Approximate values: calculated results with some random noise added.

Note on GeSb₂Te₄(0001) grown on Ba₂ZnSb₂(010): valence offset (film less substrate) with approximate r2SCAN+rVV10 with HSE06 band edges is -0.42 eV.
The approximate HSE06 + SOC prediction for the hole barrier from the first layer into the second of the interface of ZnS₀.₂₅Se₀.₅Te₀.₂₅ with Hg₀.₃₁₂₅Zn₀.₃₇₅Mg₀.₃₁₂₅S₀.₆₈₇₅Se₀.₃₁₂₅ on a (001) GaAs substrate is about 0.62 eV.
In approximate r²SCAN, the metastable transition level above valence band (+2/+1) associated with the Zr-C pair (ZrGa–CO) in β-Ga₂O₃ (C2/m, No. 12) is 1.07 eV.
Our approximate r2SCAN+rVV10 with HSE06 band edges estimate of the hole barrier from the lower sheet into the upper for monolayer Mo₀.₅W₀.₅S₂ stacked on monolayer PtS₂ (remark: this method failed a lab check: barrier for holes) is -0.98 eV.
Turning to the interface of In₀.₆₈₇₅Ga₀.₃₁₂₅As₀.₂₅Sb₀.₇₅ with InAs₀.₆₂₅Sb₀.₃₇₅ on a (001) In₀.₁₈₇₅Al₀.₈₁₂₅Sb substrate (remark: a layer has next to no gap), the approximate HSE06 + SOC hole barrier from the first layer into the second amounts to 0.34 eV.
Question: For a film of Ba₃SnO(110) on InS(100) (remark: this method failed a lab check: work of separation), what is the work of separation in approximate r2SCAN+rVV10? Answer: about 1.29 J/m².
Property: segregation energy (from the interior of In0.5Ga0.5P); system: S in place of P at the interface of In0.5Al0.5P on In0.5Ga0.5P(001) (1.55×10¹⁴ per cm²); approximate HSE06 value: about 0.0 eV.
According to approximate r²SCAN, the lowest energy found relative to the nearest pair (charge +3, 4.31 Å apart) for the vacancy-Sn pair (VO–SnIn) in bixbyite In₂O₃ equals 0.0 eV.
System: the H-B pair (Hᵢ–B_C) in 3C-SiC (F4̄3m, No. 216); functional: approximate HSE06; binding energy (positive if they attract) (between neutral defects): 3.02 eV.
Density functional theory with approximate HSE06 + SOC puts the hole barrier from the first layer into the second for the interface of AlAs₀.₅₆₂₅Sb₀.₄₃₇₅ with GaAs₀.₂₅Sb₀.₇₅ on a (001) InP substrate at about -0.74 eV.
The migration barrier (within the (0 0 1) plane) for interstitial Ni (Niᵢ) diffusion in ordered zinc-blende InGaAs₂ (q=+1, unpaired electrons: 1) (remark: The search reached its limit of time before it had tried every likely hop, so a lower path is likelier than usual), according to approximate r²SCAN, is 0.46 eV.
